{"compound": "triclinic F₆MgO₂Ti₂", "space_group": "P1", "method": "ML-HSE06", "electronic part of the relative permittivity (εel)": 2.7}
{"compound": "InAl2AsP2", "space_group": "Cmc21", "method": "ML-HSE06", "electronic part of the relative permittivity (εel)": 8}